YOF (0001)/NiAl (110) interface by ML-r²SCAN+rVV10 (remark: this method failed a lab check) -> work of interfacial separation per unit area 0.4 J m⁻²
Ge (P63/mmc, hexagonal), V_Ge migration, path: the easiest by ML-r²SCAN+rVV10 on a learned potential's paths -> activation energy for migration 0.3 eV
R-3 NaBiO3(0001) on Pm-3m BaZrO3(110) by ML-r²SCAN+rVV10 with HSE06 band edges -> valence band step from BaZrO3 to NaBiO3 -1.3 eV
Ag3Ga9B28As35P3 (I-4m2, tetragonal) by ML-HSE06 hybrid DFT -> predicted energy gap 1.0 eV
Ba2P5H30Pb3C5Cl15 (Pm, monoclinic) by ML-r²SCAN+rVV10 -> electron effective mass 0.6 m0
copper cobalt tin telluride CuCo3Sn2Te8 (Imm2, orthorhombic) by ML-r2SCAN meta-GGA -> bulk modulus K 60 GPa
Tl4Na2Pd(HIO6)2·8H2O (P-1, triclinic) by ML-HSE06 hybrid DFT -> predicted energy gap 3.6 eV
amorphous Si72Al28 oxide by an ML model of a learned potential -> density 2.3 g/cm³
yttrium copper iron oxide Y2CuFeO5 (P31m, trigonal), (11-20) face by ML-r2SCAN meta-GGA -> adsorption energy E_ads of C at the r2SCAN level 4.0 eV
potassium lithium plutonium oxide KLiPuO3 (P21/m, monoclinic) by ML-r2SCAN meta-GGA -> electron effective mass 12 m0
Pnma NaMgF3(001) on F-43m ZnS(110) by ML-r²SCAN+rVV10 with HSE06 band edges -> valence band step from ZnS to NaMgF3 -4.7 eV
Y2Pd3ZnAs4 (P-4m2) by ML-HSE06 hybrid DFT -> predicted energy gap 0.0 eV
indium rhodium silicide In2RhSi3 (P6/mmm, hexagonal) by ML-r2SCAN meta-GGA -> resistivity ρ at 300 K 28 μΩ cm
Ti13Nb2Al3Sb9 (P63/mcm) by ML-r2SCAN meta-GGA -> shear modulus G 72 GPa
Ca2Al9Ge6Ir5 (10-10) surface (P63/mmc, hexagonal) by ML-r2SCAN meta-GGA -> adsorption energy E_ads of H at the r2SCAN level -0.6 eV
Li2Si2Sn3SO7 (P63/m, hexagonal) by ML-r²SCAN+U -> enthalpy of formation -2.1 eV per atom